## Ac2O2Te (space group I4/mmm), Ac vacancy
ML-HSE06 results
remark: further charges may be stable
trap depth Ec − Et (0/-): 2.9 eV

## rhombohedral O10 Sr7 Y2 (space group R-3m), Sr_Y
ML-HSE06 results
remark: further charges may be stable
trap depth Ec − Et (0/-): 4.1 eV

## Sr3P14 (space group P21/c), Se on P's site
ML-HSE06 results
remark: further charges may be stable
trap depth Ec − Et (0/-): 0.7 eV

## monoclinic Ag1 Nb1 O4 Zn1 (space group P2₁/c), Agᵢ
ML-HSE06 results
remark: further charges may be stable
trap depth Ec − Et (0/-): 0.4 eV

## tetragonal potassium pertechnetate (space group I4₁/a), Cl_O
ML-HSE06 results
remark: further charges may be stable
trap depth Ec − Et (0/-): 0.2 eV

## Ca3Al3NbSi2O14 (space group P321), Eu on Al's site
ML-r2SCAN with HSE06 band edges results
remark: further charges may be stable
trap depth Ec − Et (0/-): 1.5 eV

## CsAs2Se3 (space group Pnma), I on Se's site
ML-DD-RSH-CAM results
remark: further charges may be stable
trap depth Ec − Et (0/-): 0.8 eV

## triclinic O10 Si3 Sr1 Y2 (space group P-1), vanadium substituting for Y
ML-r2SCAN with HSE06 band edges results
remark: further charges may be stable
trap depth Ec − Et (0/-): 2.4 eV